| compound | space group | case | theory | remark | result |
|---|---|---|---|---|---|
| orthorhombic Mg2NbSn3W3 | Immm | - | ML-r²SCAN | - | plasma frequency 3.09 eV |
| monoclinic ordered Ta0.5Nb0.5CoSn | Pm | (101) surface | an ML model of the study of adsorption in HSE06+D4 (starting from r²SCAN's structures) | - | energy of adsorption of CO from the D4-corrected HSE06 hybrid functional -2.80 eV |
| orthorhombic RbNaSnF6 | Pbcn | (120) surface, from the bulk band edges | ML-r²SCAN | - | VBM depth below vacuum 9.44 eV |
| monoclinic Ca2Pd2In | C2/c | (110) surface | ML-r²SCAN | - | surface energy 0.93 J/m^2 |
| monoclinic ScMoO4Br | C2/m | (001) surface | an ML model of the study of adsorption in HSE06+D4 (starting from r²SCAN's structures) | - | energy of adsorption of OH from the D4-corrected HSE06 hybrid functional 1.98 eV |
| triclinic Mg2CdTeSe2 | P-1 | - | ML-r²SCAN+U and HSE06 | - | optical dielectric constant 4.92 |
| Bi(0001) on top of SnO2(101) (rutile structure) | - | - | ML-r²SCAN+rVV10 | this method failed a lab check | work of separation 0.67 J/m^2 |
| orthorhombic Li2GeS3 | Pnma | (112) surface | ML-r²SCAN+rVV10 | - | surface energy 0.47 J/m^2 |
| cubic TmAu(100) on top of orthorhombic YSi(111), coincidence cell 2 | - | - | ML-r²SCAN+rVV10 | this method failed a lab check | work of separation 2.39 J/m^2 |
| R-3c PrAlO3(01-12) on P42/nmc ZrO2(100) | - | - | ML-r²SCAN+rVV10 with HSE06 band edges | 4f levels left out | valence-band edge of PrAlO3 above that of ZrO2 0.95 eV |
| NaRb2InF6 | Fm-3m | (100) surface | ML-r²SCAN | - | VBM depth below vacuum 7.10 eV |
| cubic HfHg3 | Pm-3m | - | ML-PBEsol with spin–orbit coupling | - | ρ(300 K) 36.4 micro-ohm cm |